Neural-network predictions (not first-principles results)

ML-DFT-r2SCAN predicts that Ag2AuIn (space group I-4m2) has a shear elastic modulus of 23 GPa.